ML estimates for materials that may not exist (not calculations).

When TiAl2 on Ga2AsSb(110) is calculated with ML-r2SCAN with HSE06 band edges (remark: this method failed a lab check), the p-type Schottky barrier is 0.39 eV.

We ran ML-r2SCAN with HSE06 band edges on Mo3Ga on ZnO(0001) (remark: this method failed a lab check) and found that its p-type Schottky barrier is 2.83 eV.

We ran ML-r2SCAN with HSE06 band edges on NbB$_2$ deposited on ZnO (0001) (remark: this method failed a lab check) and found that its p-type Schottky barrier is 2.80 eV.

When TiPdGe deposited on 6H-SiC (0001) is calculated with ML-r2SCAN with HSE06 band edges (remark: this method failed a lab check), the p-type Schottky barrier is 1.96 eV.